Throughout this document, values are a machine-learned model's estimates of what the named functional would produce, not calculations or measurements. Some random noise has been added.

The table lists the estimated HSE06 total binding energy for a vacant site bordered by four Zn in substitutional positions in Ge (remark: all defects neutral) as 4.00 eV.
Within estimated HSE06, the defect binding energy (pair and separate parts all uncharged, positive means bound) for one B atom in place of a host Ge atom with Ag substituting for Ge as its nearest neighbour in Ge (Fd-3m) comes to about 0.48 eV.
In the case of the Pt interstitial added to a single C2V defect in Ge (Fd-3m), the sequential binding energy (energy with which the preformed neutral cluster holds one further neutral interstitial) from estimated HSE06 is about 3.74 eV.
Within the estimated HSE06 approximation, the capture energy (drop in energy on adding one neutral interstitial to the neutral cluster) for the defect in Ge made by adding one H atom in an interstitial position to a vacancy with three P on neighbouring lattice sites takes the value about 2.3 eV.
[estimated HSE06] The pair binding energy (neutral charge states, negative if unbound) for the Hf_i defect adjacent to Al at a site normally held by Ge in SiGe, ordered as zinc blende (the real alloy is random) is about 1.72 eV.
Density functional theory with estimated HSE06 puts the sequential binding energy (energy with which the preformed neutral cluster holds one further neutral interstitial) for the Fe_i defect trapped by a vacancy whose nearest neighbours include four Se in Si (Fd-3m) at about 0.8 eV.
System: the Pd_i defect bound to the dopant-decorated vacancy B2V in silicon; functional: estimated HSE06; interstitial trapping energy (energy before capture minus energy after, neutral charge states throughout): 4.1 eV.
Entry for a pair of adjacent defects in germanium comprising Cu on a host lattice site and Zr at a site normally held by Ge: estimated HSE06 neutral complex binding energy = 1.1 eV.
The estimated HSE06 result for the binding energy (energy released when two neutral defects form a neutral pair) of Ti occupying one Ge site and a single Mn atom replacing Ge side by side in Ge is 1.6 eV.
The estimated HSE06 functional places the defect binding energy (pair and separate parts all uncharged, positive means bound) for the first-neighbour pair formed by a single O atom replacing Si and the Ni_i defect in Si at 1.6 eV.
If estimated HSE06 is used for the Se-on-Ge substitution with the Re_Ge substitutional defect as its nearest neighbour in SiGe (F-43m), the resulting complex binding energy (sum of the two neutral formation energies minus that of the neutral pair) is 1.74 eV.
